Approximate values: calculated results with some random noise added.

For a system consisting of substitutional S on Si site 8, coordinated by 5 Ti and 4 Si, on the film side of the interface between Si and amorphous Ti₀.₅₀Si₀.₅₀ (wide sample 10), the approximate r2SCAN (VASP, relaxed, cutoff ev: 450, datasets: semicore) ΔΦ_Bn is about -0.1 eV.
Turning to substitutional S on Si site 12 (7 Ti neighbors) in the amorphous Ti₀.₅₀Si₀.₅₀ contact film on Si (sample 13), the approximate HSE06+SOC ΔΦ_Bn amounts to 0.1 eV.
Applied to sample 4 of the junction between Si₀.₅Ge₀.₅ and amorphous Ti₀.₃₃(Si,Ge)0.67 with Ga in place of Ge (atomic layer 1, site 4, first coordination shell: 2 Ti, 1 Ge, 2 Si), approximate HSE06+SOC gives the ΔΦ_Bn as about 0.1 eV.
For the ΔΦ_Bn of substitutional C on Si site 3 (1 Ti and 4 Si neighbors) in layer 2 of the a-Ti₀.₆₂Si₀.₃₈/Si interface (sample 1), approximate r2SCAN (Ansatz, unrelaxed) yields -0.05 eV.
For a-Ti₀.₅₀Si₀.₅₀/Si (wide contact sample 5, dopant: P_Si, plane 3, site 4, NN: 4 Si), approximate HSE06+SOC gives the ΔΦ_Bn as -0.4 eV.
Within approximate r2SCAN (VASP, relaxed), the ΔΦ_Bn for substitutional P on Si site 4 (1 Ti and 4 Si neighbors) in layer 2 of the a-Ti₀.₃₃Si₀.₆₇/Si interface (sample 2) comes to -0.30 eV.
For reference, the approximate HSE06+SOC ΔΦ_Bn for arsenic incorporated in the film on the silicon site surrounded by 2 titanium and 4 silicon atoms (site 1) in sample 6 of silicon contacted with amorphous Ti₀.₅₀Si₀.₅₀ is -0.16 eV.
Turning to As for Si in plane 4 (site 1, with 4 Si as neighbours) at a contact of amorphous Ti0.50Si0.50 on Si, wide sample 5, the approximate r2SCAN (VASP, relaxed) ΔΦ_Bn amounts to -0.37 eV.
With the approximate r2SCAN (Ansatz, on VASP's structure) functional, the ΔΦ_Bn for B for Si in plane 3 (site 1, with 1 Ge and 3 Si as neighbours) at a contact of amorphous Ti0.50(Si,Ge)0.50 on Si0.5Ge0.5, sample 13 works out to 0.1 eV.
The approximate r2SCAN (Ansatz, on VASP's structure) result for the ΔΦ_Bn of a-Ti₀.₅₀Si₀.₅₀/Si interface model 9 with Al_Si in plane 4 (site 4, 4 Si in the first shell) is about 0.57 eV.
